Estimates for ideal, clean interfaces

## I4/mmm VNi3(101) on I-42d CuInSe2(101)
ML-predicted r2SCAN+rVV10 results
remark: this method failed a lab check: work of separation
work per unit area to separate the interface into two free surfaces: 2.71 J/m^2

## P21/m Ir4Si5(10-1) on P-3m1 CaZn2As2(0001)
ML-predicted r2SCAN+rVV10 results
remark: this method failed a lab check: work of separation
work per unit area to separate the interface into two free surfaces: 1.55 J/m^2

## R-3 ZnSnF6 (01-12)/P3_121 GaPO4 (10-10) junction
ML-predicted r2SCAN+rVV10 results
work per unit area to separate the interface into two free surfaces: 0.91 J/m^2

## Pnma YF3 (101)/Fm-3m Li2S (111) junction
ML-predicted r2SCAN+rVV10 results
work per unit area to separate the interface into two free surfaces: 0.71 J/m^2

## CuAu (101)/TaC (110) interface
ML-predicted r2SCAN+rVV10 results
remark: this method has passed no lab check, and failed one on pairs that react
reversible work per unit area to separate the interface into two free surfaces: 3.51 J/m^2

## Pm-3m ScPt3(110) on Fm-3m Pt(110)
ML-predicted r2SCAN+rVV10 results
work per unit area to separate the interface into two free surfaces: 5.23 J/m^2

## Fe (110)/C54-structured TiSi2 (111) interface
ML-predicted r2SCAN+rVV10 results
remark: this method has passed no lab check, and failed one on pairs that react
reversible work per unit area to separate the interface into two free surfaces: 4.06 J/m^2

## I4/mmm Ca4Bi2O (001)/P4_2/mnm MgTa2O6 (100) junction
ML-predicted r2SCAN+rVV10 results
work per unit area to separate the interface into two free surfaces: 0.97 J/m^2

## P6/mmm YbSi2 (10-11)/R-3m SrCN2 (01-12) junction
ML-predicted r2SCAN+rVV10 results
remark: this method failed a lab check: work of separation
work per unit area to separate the interface into two free surfaces: 1 J/m^2

## Im-3m V (110)/C2/m Pt3Si (11-1) junction
ML-predicted r2SCAN+rVV10 results
work per unit area to separate the interface into two free surfaces: 5.31 J/m^2

## Fd-3m HfMo2 (111)/F-43m HoAuSn (110) junction
ML-predicted r2SCAN+rVV10 results
remark: this method failed a lab check: work of separation
work per unit area to separate the interface into two free surfaces: 3.37 J/m^2

## P6/mmm TaB2 (10-11)/Pnnm NiSb2 (010) junction
ML-predicted r2SCAN+rVV10 results
work per unit area to separate the interface into two free surfaces: 1.29 J/m^2

## Pm-3m TbZn (100)/P4/mmm CuAu (101) junction
ML-predicted r2SCAN+rVV10 results
work per unit area to separate the interface into two free surfaces: 3.04 J/m^2

## Cmcm TiSi2 (021)/R-3m TlErS2 (0001) junction
ML-predicted r2SCAN+rVV10 results
remark: this method failed a lab check: work of separation
work per unit area to separate the interface into two free surfaces: 0.37 J/m^2

## Y (0001)/TiAl-terminated Ti3AlC (001) interface
ML-predicted r2SCAN+rVV10 results
remark: this method has passed no lab check, and failed one on pairs that react
reversible work per unit area to separate the interface into two free surfaces: 2.49 J/m^2

## P4/mmm FePt(001) on I4/m Nb4N5(001)
ML-predicted r2SCAN+rVV10 results
work per unit area to separate the interface into two free surfaces: 2.86 J/m^2